Compound  Symmetry  System  Functional  Remark  Result
KSiH3  P21/m  -  ML-DFT (r2SCAN)  -  ΔE_f -0.2 eV per atom
Rh  Fm-3m  dilute Sn solute  ML-DFT (r2SCAN)  -  solution energy relative to the elemental solute -0.7 eV
interface of ZnₓCd₁₋ₓSe (x = 0.5625) with In₀.₇₅Al₀.₂₅As₀.₁₂₅P₀.₈₇₅ on InP(001)  -  -  ML-HSE06 + SOC  this method failed a lab check  band offset CBM(In₀.₇₅Al₀.₂₅As₀.₁₂₅P₀.₈₇₅) − CBM(Zn₀.₅₆₂₅Cd₀.₄₃₇₅Se) 0.3 eV
S in the Ni matrix (T = 850 K)  -  -  ML-DFT (r2SCAN)  -  Gibbs energy of GB segregation -1.2 eV
PtSnF₆  C2/m, No. 12  -  ML-r²SCAN+rVV10  -  hole effective mass 11 mₑ
Rb₃BAs₂  C2/c, No. 15  -  ML-r²SCAN and r²SCAN+rVV10  -  total (electronic + ionic) dielectric constant 8
Rb₃KRu₂O₈  P-3m1, No. 164  neutral O vacancy defect, oxygen-rich environment  ML-DFT (r2SCAN)  -  formation enthalpy 1.9 eV
LiF(100) with a NbRu(101) overlayer  -  -  ML-r²SCAN+rVV10 with HSE06 band edges  this method failed a lab check  n-type SBH 5.0 eV
P42/mnm TaO2(100) on I4/m Ba2CaWO6(101), fit 3  -  -  ML-r²SCAN+rVV10 with HSE06 band edges  this method failed a lab check  n-type SBH 1.4 eV
K in the Ru matrix (T = 400 K)  -  -  ML-DFT (r2SCAN)  -  Gibbs energy of GB segregation -1.8 eV
TaB(111) on Ti₅Al₂C₃(0001), fit 2  -  -  ML-r²SCAN+rVV10  this method failed a lab check  ideal work of separation 4.9 J m⁻²
Rb₂CaPaS₄  P-42m, No. 111  -  ML-r²SCAN+rVV10  -  estimated band-gap energy 0.7 eV
CdNi3XeO8  R-3m  (11-23) surface  ML-DFT (r2SCAN)  -  surface energy 0.8 J m⁻²
cubic boron antimonide  -  neutral Sb vacancy defect, antimony-rich environment  ML-DFT (r2SCAN)  -  formation enthalpy 4.4 eV
interface of AlₓGa₁₋ₓN (x = 0.125) with InₓAl₁₋ₓN (x = 0.3125) on AlN(10−10)  -  -  ML-HSE06 + SOC  this method failed a lab check  band offset CBM(In₀.₃₁₂₅Al₀.₆₈₇₅N) − CBM(Al₀.₁₂₅Ga₀.₈₇₅N) -0.4 eV
Rb₂Pt₃Se₄  Fmmm, No. 69  neutral Se vacancy defect, selenium-rich environment  ML-DFT (r2SCAN)  -  formation enthalpy 2.4 eV